Neural-network predictions.

When amorphous Ge22Sb15Se63 is calculated with ML-r2SCAN+D3 (remark: a learned potential made the glass), the formation energy is -0.19 eV/atom.

When amorphous Ge17As30Se53 is calculated with ML-r2SCAN+D3 (remark: a learned potential made the glass), the formation energy is -0.07 eV/atom.